Estimates, from a fitted model

# ML-estimated incompressibility [GPa]
ZnS$_{0.3}$O$_{0.7}$, 114
LaP$_2$B, 93
AgSc$_3$H$_6$S$_2$O$_{14}$, 62
In$_2$Ti$_2$O$_7$, 207
Co2OSO3, 85
Co5Ge3, 183
cubic Ge$_2$In$_2$S$_7$ [Fd$\bar{3}$m, no. 227], 35.6
Fe(BiS2)2, 40.0